Crystal & Space group & Case & Theory & Remark & Transition level above valence band (0/-1) [eV] \\
\hline
SrNdGaO$_4$ & #107 & O monovacancy & ML-DD-RSH-CAM & further charges may be stable; 4f levels left out & 5.64 \\
Fr$_2$Ga$_5$Cu$_3$S$_{10}$ & #187 & Cu-on-Ga antisite defect & ML-HSE06 hybrid DFT & further charges may be stable & 0.16 \\
Ca$_3$P$_4$ & #43 & Nd substitutional on Ca & ML-r2SCAN+rVV10 with HSE06 band edges & further charges may be stable; 4f levels left out & 1.47 \\
MgTiIrIn & #216 & Ir monovacancy & ML-r2SCAN with HSE06 band edges & further charges may be stable & 0.85 \\
Ba$_3$B$_2$P$_4$ & #58 & B-on-P antisite defect & ML-HSE06 hybrid DFT & further charges may be stable & 1.10 \\
Ba$_2$Mg(BSe$_3$)$_2$ & #166 & Se monovacancy & ML-DD-RSH-CAM & further charges may be stable & 2.78 \\
Zr2WO4(PO4)2 & Pbcn & Al on Zr's site & ML-r2SCAN with HSE06 band edges & further charges may be stable & 1.73 \\
MgZn3Si4Sb8 & I-42d & Zn on Sb's site & ML-r2SCAN+rVV10 with HSE06 band edges & further charges may be stable & 0.26 \\
MoO$_3$ & #11 & Sb substitutional on Mo & ML-r2SCAN+rVV10 with HSE06 band edges & further charges may be stable & 2.14 \\
Cu$_2$CdSiTe$_4$ & #121 & Al substitutional on Si & ML-HSE06 hybrid DFT & further charges may be stable & 0.04 \\
Y2Si2O7 & P21/m & Mg on Y's site & ML-r2SCAN with HSE06 band edges & further charges may be stable & 1.70 \\
NaSbS$_2$ & #15 & N substitutional on S & ML-r2SCAN with HSE06 band edges & further charges may be stable & 0.06 \\
Mg2(BO3)F & Pnma & N on O's site & ML-r2SCAN with HSE06 band edges & further charges may be stable & 3.02 \\
alumotantite (AlTaO$_4$) & - & Sc substitutional on Ta & ML-DD-RSH-CAM & further charges may be stable & 1.65 \\
Ba$_2$Ta$_2$V$_8$S$_2$O$_{25}$ & #2 & vanadium-on-S antisite defect & ML-HSE06 hybrid DFT & further charges may be stable & 2.10 \\
Er$_2$Al$_5$P$_3$S$_6$ & #25 & S monovacancy & ML-HSE06 hybrid DFT & further charges may be stable; 4f levels left out & 1.94 \\
ScTaO$_4$ & #13 & W substitutional on Ta & ML-r2SCAN with HSE06 band edges & further charges may be stable & 4.67 \\
SrGeP2 & I41/a & Si on P's site & ML-DD-RSH-CAM & further charges may be stable & 0.62 \\
Ba$_{12}$Bi$_6$AsP & #14 & Ba-on-Bi antisite defect & ML-DD-RSH-CAM & further charges may be stable & 1.15 \\
Nb$_2$Ir$_2$GaSb & #122 & Mg substitutional on Sb & ML-HSE06 hybrid DFT & further charges may be stable & 0.00 \\
Li$_4$GeO$_4$ & #63 & N substitutional on O & ML-r2SCAN with HSE06 band edges & further charges may be stable & 3.16 \\
Zn$_2$Ge$_2$AsP$_3$ & #5 & Er substitutional on Zn & ML-r2SCAN with HSE06 band edges & further charges may be stable; 4f levels left out & 1.75 \\
rhombohedral BaSnF6 & R-3 & lithium incorporated on the tin sublattice & ML-DD-RSH-CAM & further charges may be stable & 4.75 \\
Mg2Si2As3P & C2 & Mg vacancy & ML-HSE06 hybrid DFT & further charges may be stable & 0.44 \\